{"compound": "La2CuAl3", "space_group": "P6/mmm", "method": "ML-r2SCAN meta-GGA", "interband ε2 (0.75 eV)": 38.1}
{"compound": "Hf4Sc2Al12Ni12Au7", "space_group": "R-3m", "method": "ML-r2SCAN meta-GGA", "density [g/cm³]": 9.8}
{"compound": "V2CrRu", "space_group": "P4/mmm", "method": "ML-r2SCAN meta-GGA", "reflectance (650 nm) [%]": 59.5}
{"compound": "Ba3H5At", "space_group": "Cmcm", "method": "ML-r2SCAN meta-GGA", "hole mass (along c) [m_e]": 0.81}
{"compound": "NbWO4", "space_group": "I41md", "method": "ML-r²SCAN+U", "formation energy with spin-orbit coupling [eV/atom]": -2.39}
{"compound": "SrNdAgSe2S", "space_group": "Cmcm", "method": "ML-r2SCAN meta-GGA", "distance to the next conduction band [eV]": 0.21}
{"compound": "Ca5Te4Se", "space_group": "Immm", "system": "at 300 K", "method": "ML-r²SCAN+rVV10", "lattice thermal conductivity [W/(m K)]": 6.5}
{"compound": "Sr8Ta2Fe3SbO20", "space_group": "C2/c", "system": "at 300 K", "method": "ML-r²SCAN+U", "four phonon percent of heat carrying phonons scattering": 17.9}
{"compound": "MgSe0.4375Te0.5625/CdSe0.9375Te0.0625 on InAs0.6875P0.3125(001)", "method": "ML-HSE06 + spin-orbit coupling", "predicted second layer's gap [eV]": 1.26}
{"compound": "benitoite-type BaTiSi3O9", "method": "ML-r2SCAN meta-GGA", "vibrational free energy (600 K) [meV/atom]": -8}
{"compound": "ScTa2Al12V2In", "space_group": "Pmmm", "method": "ML-r2SCAN meta-GGA", "states at Fermi level [per eV per atom]": 0.310}
{"compound": "Li4NiRuO6", "space_group": "C2", "method": "ML-HSE06 hybrid DFT", "reflectance below the gap": 0.160}
{"compound": "BaMg2Nb6Cu9", "space_group": "P4/m", "method": "ML-r2SCAN meta-GGA", "reflectance (450 nm) [%]": 50.5}
{"compound": "Sr3Fe8Sn4Pd3", "space_group": "Cmcm", "method": "ML-r2SCAN meta-GGA", "volume [Å³ per atom]": 19.6}
{"compound": "Ca2MgSbAs", "space_group": "Cmc21", "method": "ML-r²SCAN+rVV10", "elastic constant (C33) [GPa]": 73}
{"compound": "LiBrF4", "space_group": "Immm", "method": "ML-r²SCAN + spin-orbit coupling", "valence spin splitting coefficient α [eV Å]": 0.0000}
{"compound": "SePdBi", "space_group": "P-6m2", "method": "ML-r²SCAN+rVV10", "colour CIELAB (L*)": 80.6}
{"compound": "Sc4RhMg", "space_group": "I422", "method": "ML-r2SCAN meta-GGA", "elastic constant (C12) [GPa]": 58}
{"compound": "Mo4CrB3", "space_group": "I4/mcm", "method": "ML-r2SCAN meta-GGA", "hydrostatic bulk modulus [GPa]": 302}
{"compound": "Dy2Lu3Sc10I3Br2O20", "space_group": "P4/mmm", "system": "at 300 K", "method": "ML-r2SCAN meta-GGA", "lattice thermal diffusivity [mm²/s]": 2.55}
{"compound": "PdF2-type magnesium difluoride", "method": "ML-r2SCAN meta-GGA", "predicted gap slope with log volume [eV]": -7.52}
{"compound": "Cu6CoO8Cl", "space_group": "Fm-3m", "method": "ML-r²SCAN+U", "spin polarisation of current [%]": 100}
{"compound": "KNaLi2H8N4", "space_group": "Pnma", "system": "temp. 300 K", "method": "ML-r²SCAN+rVV10", "heat capacity weighted anharmonic linewidth percent of frequency": 7.73}
{"compound": "BaAl2Te4", "space_group": "I-4", "system": "temp. 300 K", "method": "ML-r²SCAN+rVV10", "frequency below which heat is carried (90%) [cm-1]": 115}